CaSO$_{4}$ (Cmcm, no. 63), point defect Br$_\text{O}$
functional: ML-HSE06
remark: further charges may be stable
(-/0) charge transition level above the VBM: 4.12 eV

Bi$_{6}$Ac$_{3}$Li$_{6}$KCs$_{2}$ (P2/m, no. 10), point defect Mg$_\text{Cs}$
functional: ML-r2SCAN+rVV10 with HSE06 band edges
remark: further charges may be stable
(-/0) charge transition level above the VBM: 0.68 eV

Sr5Y6O14 (P21/c), Li on Sr's site
functional: ML-DD-RSH-CAM
remark: further charges may be stable
(-/0) charge transition level above the VBM: 2.00 eV

In$_{2}$FePtS$_{4}$ (Fmm2, no. 42), point defect V$_\text{S}$
functional: ML-HSE06
remark: further charges may be stable
(-/0) charge transition level above the VBM: 1.19 eV

ferroelectric orthorhombic HfO$_{2}$, point defect Zr$_\text{Hf}$
functional: ML-HSE06
remark: further charges may be stable
(-/0) charge transition level above the VBM: 5.65 eV

ZnCdAs$_{4}$ (P4$_{1}$, no. 76), point defect As$_\text{Zn}$
functional: ML-DD-RSH-CAM
remark: further charges may be stable
(-/0) charge transition level above the VBM: 1.19 eV

Zn2SO (P3m1), S on Zn's site
functional: ML-DD-RSH-CAM
remark: further charges may be stable
(-/0) charge transition level above the VBM: 2.26 eV

Ca$_{4}$SiAs$_{4}$ (P2$_{1}$/c, no. 14), point defect Ni$_\text{Ca}$
functional: ML-r2SCAN with HSE06 band edges
remark: further charges may be stable
(-/0) charge transition level above the VBM: 0.65 eV

Bi$_{7}$NiCa$_{4}$O$_{24}$ (P-31m, no. 162), point defect Sn$_\text{Bi}$
functional: ML-r2SCAN with HSE06 band edges
remark: further charges may be stable
(-/0) charge transition level above the VBM: 1.14 eV

HfGd$_{2}$Te$_{4}$S (R-3, no. 148), point defect V$_\text{Hf}$
functional: ML-DD-RSH-CAM
remark: further charges may be stable
(-/0) charge transition level above the VBM: 0.39 eV

IrP2 (P21/c), O on P's site
functional: ML-DD-RSH-CAM
remark: further charges may be stable
(-/0) charge transition level above the VBM: 0.97 eV

Y2O3 (P-3m1), N on O's site
functional: ML-HSE06
remark: further charges may be stable
(-/0) charge transition level above the VBM: 2.10 eV

GaCdSbSe (R3m, no. 160), point defect Li$_\text{Cd}$
functional: ML-r2SCAN+rVV10 with HSE06 band edges
remark: further charges may be stable
(-/0) charge transition level above the VBM: 0.02 eV

Ag2HgSiS4 (Pmn21), S vacancy
functional: ML-HSE06
remark: further charges may be stable
(-/0) charge transition level above the VBM: 1.46 eV

rhombohedral PbCsF$_{3}$, point defect V$_\text{Pb}$
functional: ML-HSE06
remark: further charges may be stable
(-/0) charge transition level above the VBM: 0.80 eV

ZnMg$_{3}$S$_{4}$ (P-43m, no. 215), point defect S$_\text{Zn}$
functional: ML-r2SCAN+rVV10 with HSE06 band edges
remark: further charges may be stable
(-/0) charge transition level above the VBM: 2.33 eV